Estimated by a model fitted to DFT

Formula, Method, Remark, W_sep [J m-2]
NiTiO3(0001) (R-3) with a PtCoO2(0001) (R-3m) overlayer, ML-estimated r²SCAN+rVV10, this method failed a lab check: work of separation, 2.9
Ti8C5(01-12) (R-3m) with a Co2FeAl(100) (Fm-3m) overlayer, ML-estimated r²SCAN+rVV10, -, 4
Au(111) (Fm-3m) with a PdCu3(111) (Pm-3m) overlayer, ML-estimated r²SCAN+rVV10, -, 2.84
Pm-3m MgAg(110) on Fd-3m ZrMo2(110), ML-estimated r²SCAN+rVV10, -, 2.83
SrS(100) (Fm-3m) with a Cr3C2(001) (Pnma) overlayer, ML-estimated r²SCAN+rVV10, this method failed a lab check: work of separation, 1.27
F-43m GaP(111)B on R-3 SbI3(0001), ML-estimated r²SCAN+rVV10, -, 0.37
ZnCl2(010) (Pna2_1) with a LiGa(110) (Fd-3m) overlayer, ML-estimated r²SCAN+rVV10, this method failed a lab check: work of separation, 1.04
RbErS2(10-11) (R-3m) with a WP2(010) (Cmc2_1) overlayer, ML-estimated r²SCAN+rVV10, this method failed a lab check: work of separation, 0.6
W(110) (Pm-3n) with a TaO2(100) (P4_2/mnm) overlayer, ML-estimated r²SCAN+rVV10, -, 2.37
Fd-3m LaRu2(100) on F-43m ZnSe(100), ML-estimated r²SCAN+rVV10, this method failed a lab check: work of separation, 2.29
Li(100) (Im-3m) with a FeAl6(111) (Cmcm) overlayer, ML-estimated r²SCAN+rVV10, -, 1.72
SnO2(101) (P4_2/mnm) with a BaMoO3(111) (Pm-3m) overlayer, ML-estimated r²SCAN+rVV10, this method failed a lab check: work of separation, 3.91
PdGa(110) (P2_13) with a MoC(10-10) (P-6m2) overlayer, ML-estimated r²SCAN+rVV10, -, 2.92
YB6(110) (Pm-3m) with a Pb(110) (Fm-3m) overlayer, ML-estimated r²SCAN+rVV10, -, 1.31
NdSe(100) (Fm-3m) with a Zr5Te6(10-11) (P-3m1) overlayer, ML-estimated r²SCAN+rVV10, -, 0.68
I-43d Y2C3(100) on Fm-3m SrS(100), ML-estimated r²SCAN+rVV10, this method failed a lab check: work of separation, 0.78